Li5InSe4 in Pmmn by ML-HSE06 → electronic contribution to the dielectric constant 4.34
CsAgAl2Br8 in P-3, #147 by ML-r2SCAN → electronic contribution to the dielectric constant 3.09
GaTiSbO6 in P42nm by ML-HSE06 → electronic contribution to the dielectric constant 4.53
C14H11N3O2S in P-1 by ML-HSE06 → electronic contribution to the dielectric constant 3.15
KTlSr2Cl6 in R3, #146 by ML-HSE06 → electronic contribution to the dielectric constant 2.63
AgAl2O4 in P2/m, #10 by ML-r2SCAN → electronic contribution to the dielectric constant 5.59
Ag3BiSe3 in R3c, #161 by ML-r2SCAN → electronic part of the relative permittivity at the r²SCAN level 10.8
ZrGa4Ge4As4S3 in P-1, #2 by ML-r²SCAN and r²SCAN+rVV10 → electronic contribution to the dielectric constant 12.1
ZnCd3Si4As8 in P1 by ML-HSEsol → electronic contribution to the dielectric constant 10.5
Cs3SiH9 in P-1, #2 by ML-HSE06 → electronic contribution to the dielectric constant 2.70
SbSF in Pnma by ML-r²SCAN and r²SCAN+rVV10 → electronic contribution to the dielectric constant 6.81
BaAs8 in P-1, #2 by ML-r²SCAN and r²SCAN+rVV10 → electronic contribution to the dielectric constant 12.1
Ag2InAlTe4 in Pc by ML-HSEsol → electronic contribution to the dielectric constant 7.77
Gd2Be6Si11As10 in P-1, #2 by ML-r²SCAN and r²SCAN+rVV10 → electronic contribution to the dielectric constant 13.4
La3NiO6 in Cmc2_1, #36 by ML-r²SCAN and HSE06 → electronic contribution to the dielectric constant 4.47
MgBe4Te5 in I-4m2, #119 by ML-r²SCAN and r²SCAN+rVV10 → electronic contribution to the dielectric constant 6.54
RbSO2F in P2_1/m, #11 by ML-r2SCAN → electronic contribution to the dielectric constant 2.24
SrBi2Sc2O7 in R32, #155 by ML-r2SCAN → electronic contribution to the dielectric constant 3.95
Nd2In4O9 in P-3c1 by ML-r2SCAN → electronic part of the relative permittivity at the r²SCAN level 4.37
Cs4GdMnAl3S12 in P-6m2, #187 by ML-HSE06 → electronic contribution to the dielectric constant 4.64
MgHfN2 in R-3m, #166 by ML-r2SCAN → electronic contribution to the dielectric constant 7.11
Cu2Mn2TiO6 in C2/m by ML-HSE06 → electronic contribution to the dielectric constant 5.38
CsAlTe2 in P31m, #157 by ML-r2SCAN → electronic part of the relative permittivity at the r²SCAN level 4.86
Ga7Si4Ge4BiO28 in Pm, #6 by ML-HSE06 → electronic contribution to the dielectric constant 3.24
Ba4Sr2HoBeNbO11 in Fm-3m, #225 by ML-HSE06 → electronic contribution to the dielectric constant 3.78
Ag3SnF7 in Cm, #8 by ML-r2SCAN → electronic contribution to the dielectric constant 2.91
Dy2MnPtO6 in P21/c by ML-HSE06 → electronic contribution to the dielectric constant 5.29
Mn2Si2O4(O2) in Pmma by ML-r2SCAN → electronic part of the relative permittivity at the r²SCAN level 3.07
NiSc2B4O10 in P2_1/c, #14 by ML-r²SCAN+U and HSE06 → electronic contribution to the dielectric constant 3.57
MgIn2GeAs4 in I-42m, #121 by ML-r2SCAN → electronic part of the relative permittivity at the r²SCAN level 11.2
Sr(H2PO2)2 in C2/c, #15 by ML-r²SCAN and r²SCAN+rVV10 → electronic contribution to the dielectric constant 2.57
Be9AlCd24FeO36 in P1, #1 by ML-r2SCAN → electronic part of the relative permittivity at the r²SCAN level 4.55